| formula | space group | case | functional | remark | result |
|---|---|---|---|---|---|
| junction between indium phosphide and AlSb₀.₃₇₅As₀.₆₂₅, (001) orientation, at the in-plane lattice constant of Al₀.₂₅Ga₀.₇₅As | - | - | ML-HSE06 + spin-orbit coupling | this method failed a lab check | hole barrier from the first layer into the second -0.46 eV |
| Fr2S | Fm-3m | (210) surface | ML-r2SCAN | - | surface energy 0.17 J/m2 |
| Zr₄GeO₂ | Cmcm | neutral oxygen vacancy (VO), O-rich chemical potentials | ML-r2SCAN | - | defect formation energy 5.40 eV |
| Lu₃Si₅/gallium nitride (000-1) | - | - | ML-r²SCAN with HSE06 band edges | this method failed a lab check | electron barrier -0.03 eV |
| HoTaN₂ | P6₃/mmc | - | ML-r2SCAN | - | shear modulus 189 GPa |
| junction between In₀.₁₂₅Al₀.₈₇₅As₀.₂₅Sb₀.₇₅ and In₀.₃₁₂₅Al₀.₃₇₅Ga₀.₃₁₂₅As, (110) orientation, at the in-plane lattice constant of InP | - | - | ML-HSE06 + spin-orbit coupling | this method failed a lab check | electron barrier from the first layer into the second -0.42 eV |
| Al3AuS | Pnma | - | ML-r2SCAN | - | phonon-limited resistivity at 300 K 31.8 μΩ cm |
| SrCa2SnS4 | P2/m | - | ML-HSE06 | - | predicted band gap 2.50 eV |